Learned estimates of DFT results for known or invented materials (not simulated directly).

With ML-r²SCAN, we obtain for ZnNiCu in F4̄3m a transverse sound speed of 2.32 km/s.